Machine-learning estimates, not calculations

Q: What does ML-r2SCAN+rVV10 give for cubic K2Se(111) covered by cubic InSb(100)?
A: The work of separation is 0.46 J/m².